# Output of a DFT surrogate for real and hypothetical materials

an ML model of a learned potential predicts that a-AsSbSeS (atomic ratio As:Sb:Se:S = 21:20:26:33) has a mass density of 4.1 g/cm^3.
an ML model of a learned potential predicts that a-Al–Ga–O (20.8 at.% Al, 19.2 at.% Ga and 60 at.% O) has a mass density of 3.6 g/cm^3.
an ML model of a learned potential predicts that a-GeAsTeS (atomic ratio Ge:As:Te:S = 33:26:22:19) has a mass density of 4.5 g/cm^3.
an ML model of a learned potential gives a-AsSe3 a mass density of 4.2 g/cm^3.
an ML model of a learned potential gives a-GeAsSeS (atomic ratio Ge:As:Se:S = 12:25:29:34) a mass density of 3.4 g/cm^3.
an ML model of a learned potential predicts that amorphous Al68Cu19Si13 oxide has a mass density of 3.0 g/cm^3.
an ML model of a learned potential gives a-SiAsSe (atomic ratio Si:As:Se = 12:26:62) a mass density of 3.8 g/cm^3.
an ML model of a learned potential predicts that a-Ge–Mg–Sc–O (28.9 at.% Ge, 3.1 at.% Mg, 2.8 at.% Sc and 65.2 at.% O) has a mass density of 3.3 g/cm^3.
an ML model of a learned potential gives amorphous Al44Si43Y13 oxide a mass density of 2.9 g/cm^3.
an ML model of a learned potential gives a-Ga–Sr–O (38.1 at.% Ga, 2.4 at.% Sr and 59.5 at.% O) a mass density of 4.3 g/cm^3.
an ML model of a learned potential gives a-Ta–Si–La–O–N (16 at.% Ta, 15.3 at.% Si, 2 at.% La, 52.7 at.% O and 14 at.% N) a mass density of 5.2 g/cm^3.
an ML model of a learned potential predicts that a-AsSbTe3 has a mass density of 5.8 g/cm^3.
an ML model of a learned potential predicts that a-AsSbSe (atomic ratio As:Sb:Se = 40:8:52) has a mass density of 4.4 g/cm^3.
an ML model of a learned potential predicts that amorphous As74W26 oxynitride with 8% N has a mass density of 4.2 g/cm^3.
an ML model of a learned potential predicts that amorphous Sb17Ge11Si38Ga34 has a mass density of 4.6 g/cm^3.
an ML model of a learned potential gives a-Ge–Mg–Y–O–N (33.5 at.% Ge, 4.3 at.% Mg, 1.2 at.% Y, 37.3 at.% O and 23.8 at.% N) a mass density of 3.9 g/cm^3.
an ML model of a learned potential predicts that amorphous Si58Ta42 oxynitride with 23% N has a mass density of 4.6 g/cm^3.
an ML model of a learned potential gives a-SiSbTeS (atomic ratio Si:Sb:Te:S = 9:3:6:82) a mass density of 2.3 g/cm^3.
an ML model of a learned potential predicts that amorphous Si76Ta24 oxide has a mass density of 3.4 g/cm^3.
an ML model of a learned potential gives amorphous Si71Ti29 oxynitride with 9% N a mass density of 2.6 g/cm^3.
an ML model of a learned potential predicts that a-GeSbSe (atomic ratio Ge:Sb:Se = 52:25:23) has a mass density of 5.1 g/cm^3.
an ML model of a learned potential gives a-Si–Y–O–N (31.7 at.% Si, 2.8 at.% Y, 61.6 at.% O and 3.9 at.% N) a mass density of 2.5 g/cm^3.
an ML model of a learned potential gives a-Ti–Si–O (16.7 at.% Ti, 16.7 at.% Si and 66.7 at.% O) a mass density of 2.9 g/cm^3.
an ML model of a learned potential predicts that a-Si–Al–Y–O (25.2 at.% Si, 8 at.% Al, 1.7 at.% Y and 65 at.% O) has a mass density of 2.4 g/cm^3.